Output of a DFT surrogate for real and hypothetical materials:

## K₁₂Dy₁₃Bi₂As₃S₃₃ in R3̄m, (101̄4) facet
ML-r²SCAN results
surface energy: 0.52 J/m2

## NiRh2Bi6 in P-3m1
ML-r²SCAN results
formation energy: -0.11 eV/atom